Surrogate-model predictions

formula	space group	system	functional	binding energy (positive if they attract) (between neutral defects) [eV]
polar orthorhombic hafnium oxide	No. 29	complex of a C-on-O substitution and a S-on-O substitution	ML-HSE06 hybrid DFT	1.59